Machine-learning estimates, not calculations

| formula | space group | case | functional | remark | result |
|---|---|---|---|---|---|
| bixbyite In2O3 | - | P_O substitution paired with zirconium substituting for indium | estimated HSE06 | shallow levels aren't counted | transition level below conduction band (+4/+2) 1.3 eV |
| HfO2 | Pca21 | interstitial Co next to the Sr-on-Hf substitution | surrogate HSE06 | shallow levels aren't counted | transition level below conduction band (+3/+1) 5.46 eV |
| tetragonal SrTiO3 | I4/mcm | single Ta atom replacing Ti next to substitutional Be on the Sr site | ML-predicted HSE06 | shallow levels aren't counted | +2/+1 transition level relative to the CBM (downward) 2.96 eV |
| HfSiO4 | I41/amd | Nb substituting for Hf beside Lu at a Si site | ML-estimated HSE06 | shallow levels aren't counted | +2/+1 level below the conduction band minimum 6.98 eV |
| zinc-blende ZnS | F-43m | interstitial Cr beside an extra, interstitial C atom | surrogate HSE06 | shallow levels aren't counted | transition level below conduction band (+1/0) 1.73 eV |
| zinc-blende GaAs | F-43m | Ge_Ga substitution paired with an oxygen atom occupying an arsenic site | ML-estimated HSE06 | shallow levels aren't counted | transition level below conduction band (+2/0) 1.02 eV |
| rock-salt MgO | - | vacancy on the Mg site beside a Nb_Mg substitution | ML-predicted HSE06 | shallow levels aren't counted | transition level below conduction band (+1/0) 3.13 eV |
| rhombohedral lanthanum aluminum oxide | - | substitutional strontium on the lanthanum site adjacent to a vanadium interstitial defect | ML-predicted HSE06 | shallow levels aren't counted | (+/0) donor level below the conduction band 1.73 eV |
| monoclinic Ga2O3 | - | Si_Ga substitution next to a Ni atom at an interstitial site | ML-HSE06 | shallow levels aren't counted | distance of the +2/+1 level below the conduction band 1.35 eV |
| alpha-Al2O3 | R-3c | Cd occupying one Al site in the first coordination shell of one Ca atom in place of a host Al atom | ML-estimated HSE06 | shallow levels aren't counted | distance of the +2/+1 level below the conduction band 7.86 eV |
| β-Si3N4 | - | nearest-neighbor pair of Sr on the Si site and C in place of one N atom | surrogate HSE06 | shallow levels aren't counted | CBM-referenced depth of ε(-1/-2) 2.41 eV |